Machine-learning estimates, not calculations

At the ML-estimated r2SCAN+rVV10 level, a PtTe (0001)/copper monotelluride (001) junction shows a work of separation (WoS) of 0.35 J/m2.
According to ML-estimated r2SCAN+rVV10, platinum (111)/zirconium disilicide (001) (C49 type) (remark: this method has passed no lab check, and failed one on pairs that react) has an interfacial cleavage energy of 4.59 J/m2.
At the ML-estimated r2SCAN+rVV10 level, a scandium trialuminide (110)/vanadium dihydride (111) junction shows a work of separation (WoS) of 1.9 J/m2.
According to ML-estimated r2SCAN+rVV10, Cmcm ScGe(010) on P-3m1 CaZn2P2(10-11) (remark: this method failed a lab check: work of separation) has a work of separation (WoS) of 1.4 J/m2.
At the ML-estimated r2SCAN+rVV10 level, a TiAlN2 (110) [rock salt (100)]/platinum (100) junction shows a work of separation (WoS) of 3.3 J/m2.
At the ML-estimated r2SCAN+rVV10 level, an indium (110)/lanthanum oxybromide (001) junction (remark: this method failed a lab check: work of separation) shows a work of separation (WoS) of 0.24 J/m2.
According to ML-estimated r2SCAN+rVV10, a KInTe2 (110)/PZT 50/50 (100) [perovskite (110)] junction has a work of separation (WoS) of 0.7 J/m2.
At the ML-estimated r2SCAN+rVV10 level, iridium (001)/magnesium titanate (10−14) (ilmenite type) (remark: this method failed a lab check: a work of adhesion's change between two substrates) shows an interfacial cleavage energy of 1.3 J/m2.
At the ML-estimated r2SCAN+rVV10 level, a tantalum carbide (100)/silver gallium sulfide (110) junction (remark: this method failed a lab check: work of separation) shows a work of separation (WoS) of 0.99 J/m2.
At the ML-estimated r2SCAN+rVV10 level, molybdenum (110)/Ti-terminated Ti2AlN (0001) (211 MAX type) (remark: this method has passed no lab check, and failed one on pairs that react) shows an interfacial cleavage energy of 5.84 J/m2.
At the ML-estimated r2SCAN+rVV10 level, a scandium monogermanide (111)/tantalum(V) nitride (110) junction (remark: this method failed a lab check: work of separation) shows a work of separation (WoS) of 1.49 J/m2.
According to ML-estimated r2SCAN+rVV10, a Mo3Ga (111)/molybdenum digermanide (001) junction has a work of separation (WoS) of 4.31 J/m2.
At the ML-estimated r2SCAN+rVV10 level, a tetragonal molybdenum dioxide (101)/ScPd3 (111) junction shows a work of separation (WoS) of 2.65 J/m2.
At the ML-estimated r2SCAN+rVV10 level, C2/m TaSb2(10-1) on P42/mnm MgF2(101) (remark: this method failed a lab check: work of separation) shows a work of separation (WoS) of 0.3 J/m2.
At the ML-estimated r2SCAN+rVV10 level, F-43m TiCoSb(110) on Fddd Ag2SO4(011) shows a work of separation (WoS) of 1.88 J/m2.
According to ML-estimated r2SCAN+rVV10, Pnma Sb2S3(100) on C2/m BaBiO3(111) has a work of separation (WoS) of 0.56 J/m2.
At the ML-estimated r2SCAN+rVV10 level, Fm-3m NiSi2(110) on R-3m AgScO2(01-12) (remark: this method failed a lab check: work of separation) shows a work of separation (WoS) of 1.17 J/m2.
At the ML-estimated r2SCAN+rVV10 level, a Mn5Ge3 (10-10)/magnesium tungstate (010) junction (remark: this method failed a lab check: work of separation) shows a work of separation (WoS) of 0.55 J/m2.
According to ML-estimated r2SCAN+rVV10, a magnesium diboride (0001)/Rb2PtC2 (11-20) junction (remark: this method failed a lab check: work of separation) has a work of separation (WoS) of 1.25 J/m2.
At the ML-estimated r2SCAN+rVV10 level, a titanium trialuminide (101)/trigonal silica (01-11) junction (remark: this method failed a lab check: work of separation) shows a work of separation (WoS) of 2.08 J/m2.
According to ML-estimated r2SCAN+rVV10, a Ta2AlC (0001)/RbLaSe2 (11-20) junction (remark: this method failed a lab check: work of separation) has a work of separation (WoS) of 1.5 J/m2.
According to ML-estimated r2SCAN+rVV10, a Rb2HgO2 (001)/cubic cesium lead bromide (100) junction has a work of separation (WoS) of 0.35 J/m2.
According to ML-estimated r2SCAN+rVV10, a NbIr3 (111)/NbRu (110) junction has a work of separation (WoS) of 5.34 J/m2.
At the ML-estimated r2SCAN+rVV10 level, a TbMg (100)/thorium mononitride (111) junction shows a work of separation (WoS) of 2.43 J/m2.